Values estimated by a neural network for real and hypothetical materials (not simulated directly)

Calculations on the (113) surface of Zr2Hg3In3 in P4mm with ML-r2SCAN yield a work function of 4.2 eV.